Machine-learning estimates, not calculations

estimated HSE06 run on rhombohedral LaAlO₃, substitutional scandium impurity at the lanthanum site next to a substitutional magnesium impurity at the lanthanum site (remark: shallow levels aren't counted) finished: ε(+/0) − Ev = 0.41 eV
ML-HSE06 run on ZnO, oxygen monovacancy next to a substitutional lanthanum impurity at the zinc site finished: binding energy Eb (positive means attraction) for neutral pair from neutral constituents = 0.29 eV
ML-predicted HSE06 run on bixbyite In₂O₃ (Ia3̄, No. 206), oxygen monovacancy next to a substitutional selenium impurity at the oxygen site finished: binding energy Eb (positive means attraction) for Se_O⁴⁺ + V_O²⁺ ⇌ (Se_O–V_O)⁶⁺ = -1.74 eV
ML-predicted HSE06 run on cubic Y₂O₃, fluorine interstitial next to the cobalt interstitial (remark: shallow levels aren't counted) finished: ε(+/0) − Ev = 2.69 eV